crystal	space group	case	functional	remark	result
Pm-3m NbIr3(111) on Pnma NiSi(111)	-	-	ML-r2SCAN+rVV10	this method failed a lab check	work of separation 4.49 J/m²
Hg(PF6)F	P-1	at 300 K	ML-r2SCAN	-	isotopically pure lattice thermal conductivity 0.85 W/(m K)